Output of a DFT surrogate for possibly hypothetical materials:

Q: What does an ML model of a dielectric-dependent hybrid + spin-orbit coupling give for LaxY1−xInO3 (x = 0.5)/SrxCa1−xZrO3 (x = 0.5) on a (001) PbSnO3 substrate (remark: this method failed a lab check)?
A: The conduction band offset Ec(Sr0.5Ca0.5ZrO3) − Ec(La0.5Y0.5InO3) is 0.50 eV.

Task: estimate the ML-r²SCAN result for CoRh2Si6Y9 in Pnma, no. 62.
Answer: intraband plasma frequency 1.47 eV

Q: What does ML-HSE06 on a learned potential's paths give for O diffusion via vacancies in niobium oxytrichloride in P4_2/mnm, no. 136 (ion charge: -2, path: the easiest)?
A: The diffusion energy barrier is 1.01 eV.

Q: What does ML-r2SCAN+rVV10 with HSE06 band edges give for the TiAl (101)/BiOCl (001) interface?
A: The n-type Schottky barrier is -0.19 eV.

Task: estimate the ML-vdW-DF3-opt2 result for K2YSbSe2S2 in R-3m.
Answer: E_form -1.33 eV/atom

Q: What does ML-r2SCAN+rVV10 with HSE06 band edges give for the Pt (001)/ZrO2-terminated BaZrO3 (001) interface?
A: The n-type Schottky barrier is 2.36 eV.

Q: What does ML-r2SCAN+rVV10 give for the Ba (110)/YOF (0001) interface (remark: this method failed a lab check)?
A: The W_sep is 0.40 J m⁻².

Q: What does ML-HSE06 give for the Mg_{In} defect in BaIn2Se4 in Fddd, no. 70 (remark: further charges may be stable)?
A: The (0/-) level relative to the valence band maximum is 0.42 eV.

Task: estimate the ML-r²SCAN result for AgCa2CuGe2 in P-6m2, no. 187.
Answer: E_form -0.48 eV/atom

Q: What does ML-r²SCAN give for arsenic in aluminum at 700 K?
A: The intergranular segregation free energy is -0.47 eV.

Task: estimate the ML-r2SCAN+rVV10 with HSE06 band edges result for the Ir (111)/SnO2-terminated BaSnO3 (001) interface.
Answer: n-type Schottky barrier 0.39 eV

Q: What does ML-r²SCAN give for Ga3SnV12 in Pmmm, no. 47?
A: The E_form is -0.20 eV/atom.